ML estimates for real and hypothetical materials.

compound  space group  method  ε″ (interband, 0.75 eV)
Mg2Ga16Co6Mo3  Fmm2  ML-r2SCAN  35.0
RhGaMg2  Cmcm  ML-r2SCAN  37.1
PdZn5  Pmmn  ML-r2SCAN  36.1
Zr2BTe  R-3m  ML-r2SCAN  4.11
SmTl  P6/mmm  ML-r2SCAN  38.4
Zr6V2Ga3B2Se18  P-42m  ML-r2SCAN+rVV10  3.03
In4AsSe3  Cmmm  ML-r2SCAN  9.2
Ti3AuAl3  Cmcm  ML-r2SCAN  42.1
SrTi6MnVP5  P6_322  ML-r2SCAN  40.9
Ca2HfCdBi4  I-4m2  ML-r2SCAN+rVV10  21.2
BaLaNi4In2  P-6m2  ML-r2SCAN  27.8
Fe2CoCdN  P4/mmm  ML-r2SCAN  29.2